Please note that all values here are machine-learned estimates of the indicated method's results, not actual calculations or measurements. Some random noise has been added.

For the Eb (positive means attraction) for neutral defects for the Br_Te-Moᵢ associate in ZnTe (F4̄3m), the estimated HSE value is -0.2 eV.
When the Ag(111)/HfO$_{2}$(001) (baddeleyite structure) junction incorporating fluorine at 0.50 monolayer coverage (remark: not checked against measurements) is treated with estimated r²SCAN, the relaxed separation work is 1.26 J/m^2.
For reference, the estimated HSE binding energy (positive if they attract) (between neutral defects) for a defect pair of a S dopant on an O site and interstitial N (S$_{\mathrm{O}}$–N$_{\mathrm{i}}$) in beta-gallium oxide (C2/m, #12) is 0.58 eV.
In the estimated HSE description of a niobium–tantalum defect pair (Nb_Ge–Ta_Si) in zincblende Si0.5Ge0.5 (alloy in an ordered configuration), the pairing energy for neutral defects (energy released on pairing) is 2.4 eV.
Estimated separation energy per unit area (after relaxation, impurity kept on the side that minimizes the energy) for Ir(001) on IrO$_{2}$(101) (rutile structure) with carbon impurities at 8.8e14 cm⁻² trapped beneath the film (remark: not checked against measurements) (estimated r²SCAN): 2.2 J/m^2.
Property: relaxed separation work; system: the Ni(001)/N-terminated TaN(11$\bar{2}$1) (ε-TaN structure) interface with 13.3 atoms/nm² of boron (remark: this method has passed no lab check, and failed one on pairs that react); estimated r²SCAN+rVV10 value: 2.9 J/m^2.
Estimated HSE puts the association energy (energy released on pairing) for neutral defects for interstitial H next to interstitial Pt in diamond-cubic Ge (Fd-3m) at 1.40 eV.
When a pair made of a substitutional Co atom and a vanadium interstitial in diamond-cubic germanium (#227) is treated with estimated HSE, the binding energy of the complex (energy cost of separating the pair) for neutral pair from neutral constituents is about 2.48 eV.
Q: What is the estimated r²SCAN work of separation (relaxed separated slabs minus the joined interface, per unit area, with the impurity on its preferred side) for Ag(001)/ZnO(10$\bar{1}$0) (wurtzite structure) with an amount of chlorine equivalent to 1/4 ML between film and substrate (remark: not checked against measurements)? A: 0.6 J/m^2.
For an extra sodium atom between lattice sites at the buried interface of Nb$_{3}$Ge-covered Ge(111) (remark: an idealized interface), the segregation energy per dopant atom expected from estimated r²SCAN is -0.83 eV.
Note that the estimated HSE binding energy Eb (neutral pair from neutral constituents, energy cost of separating the pair) for the complex formed by a Fe-for-Mo substitution and interstitial W in 2H-MoS2 (P63/mmc, hexagonal) is 2.3 eV.
At the estimated HSE level, the pairing energy (neutral defects, isolated defects minus complex) for Ga on Ce's site next to interstitial O in ceria (CeO2) (Fm-3m) is 0.4 eV.
